Surrogate-model predictions

[surrogate r2SCAN+rVV10] Os(0001)/LaAlO3(11−20) (rhombohedral perovskite type) interface (remark: this method failed a lab check: a work of adhesion's change between two substrates): work of separation = 1.54 J/m²
[surrogate r2SCAN+rVV10] P63/mmc Ti(0001) on Im-3m Li(110): work of separation = 1.99 J/m²
[surrogate r2SCAN+rVV10] Pm-3m LaAlO3(110) on Pnma CaSnO3(010): work of separation = 2.43 J/m²
[surrogate r2SCAN+rVV10] C2/c Li3TaO4(001) on Pmmm KAuO2(010): work of separation = 0.28 J/m²
[surrogate r2SCAN+rVV10] P6/mmm YSi2(10-11) on P63/mmc Mg(0001): work of separation = 1.45 J/m²
[surrogate r2SCAN+rVV10] hexagonal Hf2S(0001)/B2 NdHg(111) interface: work of separation = 2.66 J/m²
[surrogate r2SCAN+rVV10] Cu3Au(111) on HfN(001) (rock salt structure) (remark: this method has passed no lab check, and failed one on pairs that react): work of separation = 2.71 J/m²
[surrogate r2SCAN+rVV10] tetragonal W2B(211)/cubic Ca(100) interface: work of separation = 2.73 J/m²
[surrogate r2SCAN+rVV10] orthorhombic Nb5B6(010)/monoclinic Lu2SiO5(10-1) interface (remark: this method failed a lab check: work of separation): work of separation = 1.93 J/m²
[surrogate r2SCAN+rVV10] cubic CeO2(111)/cubic Mg2Ge(111) interface: work of separation = 1.22 J/m²
[surrogate r2SCAN+rVV10] rhombohedral RbTmO2(10-11)/trigonal SrMg2Sb2(0001) interface: work of separation = 0.65 J/m²
[surrogate r2SCAN+rVV10] hexagonal TiB2(10-11)/tetragonal CoSn2(101) interface: work of separation = 2.21 J/m²
[surrogate r2SCAN+rVV10] tetragonal SrGa4(112)/cubic ZrRh3(100) interface: work of separation = 3.77 J/m²
[surrogate r2SCAN+rVV10] trigonal HfTe2(0001)/body-centered cubic Nb(110) interface: work of separation = 1.53 J/m²
[surrogate r2SCAN+rVV10] P4/nmm BaHfN2(001) on Pnma SrHfO3(010): work of separation = 2.81 J/m²
[surrogate r2SCAN+rVV10] V(110)/N-terminated MoN(11−20) (δ-MoN type) interface (remark: this method has passed no lab check, and failed one on pairs that react): work of separation = 4.71 J/m²
[surrogate r2SCAN+rVV10] cubic Cs2TeCl6(111)/monoclinic PbTi3O7(001) interface: work of separation = 0.53 J/m²
[surrogate r2SCAN+rVV10] NiAs-type RhTe(10-11)/cubic GaP(110) interface (remark: this method failed a lab check: work of separation): work of separation = 1.36 J/m²
[surrogate r2SCAN+rVV10] Fm-3m Co2FeGa(100) on Pm-3n V3Si(100): work of separation = 4.56 J/m²
[surrogate r2SCAN+rVV10] orthorhombic Y3Ge5(001)/α-Ti3SiC2(0001) interface: work of separation = 3.43 J/m²
[surrogate r2SCAN+rVV10] face-centered cubic Pt(111)/cubic Ge(100) interface (remark: this method failed a lab check: work of separation): work of separation = 3.17 J/m²
[surrogate r2SCAN+rVV10] AlB2-type YbSi2(11-20)/orthorhombic Nb3B4(001) interface: work of separation = 3.2 J/m²
[surrogate r2SCAN+rVV10] SiO2(100) [P41212]/trirutile-type Bi2MgO6(110) interface: work of separation = 2.7 J/m²
[surrogate r2SCAN+rVV10] tetragonal Hf3Si2(110)/hexagonal Sm(0001) interface: work of separation = 3.16 J/m²